Estimates, from a fitted model

For each compound: ML-estimated fundamental band gap [electron volts]; ML-estimated ΔH_f [eV/atom]; ML-estimated elastic modulus [GPa]; ML-estimated electronic dielectric constant
Y2(CN2)3 | 4.11, -0.83, 97, 3.89
zinc manganese oxide (Zn0.29Mn2.71O4) | 2.27, -2.02, 149, 5.2
BiLiOSe | 1.03, -1.19, 69, 9.3
lithium holmium iridium oxide (Li5HoIr8O20) | 0.21, -1.43, 140, 9.5
OsSbO | 1.11, -0.68, 263, 12.0
K2Al2Cu4AsS8 | 2.19, -0.84, 58, 5.3
SeO | 3.07, -0.55, 27.5, 4.50
Cs2ZrBr5.95Cl0.05 | 3.60, -1.97, 17.8, 3.26
Cu2Si0.3Sn0.7Te3 | 0.52, -0.18, 55, 13.8
InCuAsO5 (#62) | 2.98, -1.48, 119, 3.51
Mg0.95Sn0.05As4 | 1.07, -0.27, 67, 11.6
LiZn3.94Mg0.06P3 | 1.58, -0.46, 109, 10.0
Ba2.97Ca0.03Gd2P4S16 | 3.46, -1.41, 43.0, 5.01
EuI0.9Cl0.1 | 1.65, -1.63, 30.7, 5.3
KYbO2 | 4.47, -3.01, 128, 3.35
KYSiS4 | 3.63, -1.66, 39.3, 4.55